| formula | space group | functional | remark | result |
|---|---|---|---|---|
| K2GdP2S7 | C2 | ML-r2SCAN and r2SCAN+rVV10 | - | ε(0) 8.2 |
| LuNbO4(010) [C2/c]/BaMg2P2(10-11) [P-3m1] interface | - | ML-r2SCAN+rVV10 with HSE06 band edges | - | barrier height for holes going from LuNbO4 to BaMg2P2 -4.09 eV |
| 4H-SiC(000-1) covered by Cr3Ge | - | ML-r2SCAN with HSE06 band edges | this method failed a lab check | n-type Schottky barrier 1.41 eV |
| cesium samarium lutetium oxide Cs3Sm2LuO6 | P-42_1c | ML-DFT (r2SCAN) | - | compression modulus 73 GPa |